Surrogate-model predictions for possibly hypothetical materials (not calculations).

When a film of R-3m Bi(0001) on F-43m AlSb(110) is calculated with ML-r2SCAN+rVV10 (remark: this method failed a lab check), the work per unit area to separate the interface into two free surfaces is 0.36 J/m².
We ran ML-r2SCAN with hybrid band edges on amorphous Ti0.7Sn0.3O1.31Nd0.33 on GaN (remark: a learned potential made the glass; this method failed a lab check; 4f levels left out) and found that its conduction band offset (Ti0.7Sn0.3O1.31Nd0.33 relative to GaN) is 0.74 eV.